Estimates, from a fitted model

Columns: ML-estimated formation enthalpy [eV/atom]; ML-estimated incompressibility [GPa]
CoS3Y, -1.40, 78
SnAg2MnS4, -0.51, 52
Ni17O18, -1.25, 190
TiFe2O4F2, -2.49, 120
DyZrCl7, -2.29, 15
AgO2 (I4/mmm), 0.09, 79
ZrTi2, -0.04, 100
TbSb3, -0.67, 56
RbCa3H7, -0.54, 32
CdH2Br2O, -1.04, 22
V23Y6, 0.02, 110
La3Na3K7I19, -1.66, 12
AuCsBr4, -0.88, 11
niobium monofluoride, -1.60, 110
NiSb3, -0.17, 90
europium tribromide, -2.03, 24